Q: What does ML-hybrid DFT (HSE06) give for the point defect N$_\text{O}$ in InGeO$_{3}$ (space group P$\bar{3}$1m) (remark: further charges may be stable)?
A: The transition level above valence band (0/-1) is 1.72 eV.

Q: What does ML-DFT (r2SCAN) give for KCd(OCN)$_{3}$ (space group Pnma)?
A: The predicted band gap is 4.79 eV.

Q: What does ML-hybrid DFT (HSE06) give for the point defect Sr$_\text{O}$ in Zr$_{4}$As$_{2}$O$_{13}$ (space group C2) (remark: further charges may be stable)?
A: The transition level above valence band (+1/0) is 3.34 eV.

Q: What does an ML model of a dielectric-dependent hybrid + spin-orbit coupling give for β-In$_{0.5}$Al$_{1.5}$O$_{3}$/β-Al$_{1.25}$In$_{0.25}$Ga$_{0.5}$O$_{3}$ grown on β-In$_{0.5}$Ga$_{1.5}$O$_{3}$($\bar{2}$01) (remark: this method failed a lab check)?
A: The hole barrier from the first layer into the second is 0.00 eV.